Estimates, from a fitted model

For each compound: ML-estimated bulk modulus [GPa]; ML-estimated formation enthalpy [eV/atom]; ML-estimated coefficient of thermal conductivity [W/m·K]; ML-estimated volume per atom [Å³]; ML-estimated Debye temperature [K]
CuO6Si2Zn 107 -2.4 4.05 10.80 515
Tb2Ti2S7 88 -1.9 0.96 19.76 333
NiS4Y2 73 -1.8 1.88 20.1 314
chromium monoxide (CrO) (Fm-3m, #225) 155 -1.9 17.6 10.12 525
Ca0.97Sr0.03CO3 70 -2.5 1.88 11.89 491
MnCu6O8 136 -1.0 3.27 11.25 381
Cr0.9Te0.1 138 0.01 6.7 12.99 438
EuO6 28.6 -1.1 1.86 14.48 242
Ta3Cu2C (P4132, #213) 233 -0.27 11.3 13.67 330
K4Te2Br9Cl3 15.6 -1.2 0.464 33.0 143
RbMnAs2O7 47.0 -1.8 2.42 14.72 335
Fe1.64Mg0.36SiO4 148 -2.4 2.87 10.65 560
FeAgSb 80 0.01 9.6 18.33 224
K2H5AsSe6 (P21/c, #14) 11.5 -0.41 0.78 22.4 160
Cs0.83Fe1.72Se1.6Te0.4 23.4 -0.71 1.16 27.0 168
La3TaO7 124 -3.7 1.32 14.93 404
Rb2P2S6 12.2 -0.8 1.23 27.3 172
Ti0.75Zr0.25As (C2/m, #12) 115 -1.1 10.2 18.18 395
Er2TeF4 74 -3.7 2.08 16.50 274
LaSn2 55 -0.72 11.8 28.6 218
GdSi0.11B0.33Pt3 191 -0.9 12.2 16.76 243
KCrSi2O6 105 -2.8 4.14 11.90 608
Zn2RuC 169 -0.09 16.5 12.44 378
BC11I9 12.0 0.32 1.92 25.9 140